ZnGe2O5 in Pnma, #62
functional: ML-HSE06 hybrid DFT
mass per unit volume: 4.7 g/cm³

Tl4SrSe7 in Pmn2_1, #31
functional: ML-r2SCAN meta-GGA
mass per unit volume: 6.5 g/cm³